Neural-network predictions.

formula & space group & case & method & remark & result \\
\hline
Ga20InCe11O48 & No. 22 & (011) slab & ML-r2SCAN & - & E_surf 1.2 J/m^2 \\
film of Cr3V on SiO2 & - & - & ML-r2SCAN & a learned potential made the glass; this method failed a lab check & effective gate work function φm,eff 4.0 eV \\
AlCu5Si2 & No. 55 & (111) slab & ML-r2SCAN & - & E_vac − EF 4.6 eV \\
Li2MgSnF8 & I-4 & - & ML-r2SCAN & - & formation energy -3.2 eV per atom \\
interface of BaTiO3 with KxNa1−xNbO3 (x = 0.5), coherently strained to (001)-oriented LaGaO3 & - & - & an ML model of a dielectric-dependent hybrid+SOC & this method failed a lab check & electron barrier from the first layer into the second layer -0.4 eV \\
Ba2MgGe2O7 & P-421m & Ir on Ge's site, in the growth that favours it most & ML-r²SCAN with HSE06 band edges & further charges may be stable & formation energy ΔEf with the Fermi level at the center of the bandgap 1.8 eV \\
Hg solute in Ag at 500 K & - & - & ML-r2SCAN & - & free energy of solute segregation to grain boundaries -0.1 eV \\
Na4Mn4ZnCu6P19 & F-43m & (210) surface & ML-r2SCAN & - & E_vac − EF 4.4 eV \\
Tl(0001) on Zr-ended CaZrO3(010) (orthorhombic perovskite structure) & - & - & ML-r²SCAN+rVV10 & this method failed a lab check & reversible work per unit area to separate the interface into two free surfaces 0.6 J/m^2 \\
TaCoPo4 & No. 14 & - & ML-HSE06 & - & predicted Eg 0.0 eV \\
WN (0001) contact to K2PdCl6 (111) & - & - & ML-r²SCAN+rVV10 with HSE06 band edges & this method failed a lab check & electron barrier height 0.3 eV \\
largely disordered AuTi on amorphous Al2O3 & - & - & ML-r2SCAN & a learned potential made the glass & work of adhesion Wad for rigid separation 2.7 J/m^2 \\
InSc2IO8 & No. 65 & - & ML-r2SCAN & - & hole effective mass mh* 2.2 m_e \\
Zn6RbK9Cs2Si6 & No. 18 & - & ML-r2SCAN & - & hole effective mass mh* 2.9 m_e \\
interface of Al0.0625Ga0.9375As0.5625Sb0.4375 with AlxGa1−xAs (x = 0.8125), coherently strained to (001)-oriented InAs0.5625P0.4375 & - & - & ML-HSE06+SOC & this method failed a lab check & electron barrier from the first layer into the second layer 0.3 eV \\
amorphous Si64Ti36 oxide & - & - & ML-HSE06 & a learned potential made the glass & predicted band gap Eg including band-tail states 4.7 eV \\
a-SiO2/a-HfO2 (oxide layer: 75% W + 25% Nd) & - & - & ML-r2SCAN & a learned potential made the glass; this method failed a lab check; the HfO2 is largely crystalline & threshold-voltage change (ΔVTH) -0.29 V \\
BaYCuSe3 & Pnma & - & ML-r2SCAN & without LO-TO splitting & ω_max(Γ) 209 cm^-1 \\
interface of BaxPb1−xZrO3 (x = 0.5) with CaZrxGe1−xO3 (x = 0.5), coherently strained to (001)-oriented LaInO3 & - & - & an ML model of a dielectric-dependent hybrid+SOC & this method failed a lab check & hole barrier from the first layer into the second layer 0.8 eV \\
interface of InxGa1−xAs (x = 0.5625) with In0.6875Ga0.3125As0.5P0.5, coherently strained to (001)-oriented AlAs0.25Sb0.75 & - & - & ML-HSE06+SOC & this method failed a lab check & electron barrier from the first layer into the second layer 0.2 eV \\
a-CaO-P2O5 (molar ratio 97.4:2.6) & - & - & ML-r²SCAN+rVV10 & a learned potential made the glass & material density 2.9 g/cc \\
ZrCoBi (100) with a TiPtSn (110) overlayer & - & - & ML-r²SCAN+rVV10 with HSE06 band edges & - & hole barrier from the film into the substrate 0.4 eV \\
Se (10-10) on SrF2 (111) & - & - & ML-r²SCAN+rVV10 & this method failed a lab check & work per unit area to separate the interface into two free surfaces 0.2 J/m^2 \\
PtMgY2O6 & No. 14 & - & ML-HSE06 & - & optical dielectric constant 4.4 \\